Properties predicted by machine learning for known or invented materials (not calculations):

[an ML model of a learned potential] amorphous Ti41Al34La19Si6 oxide: mass density (ρ) = 4.31 g/cm3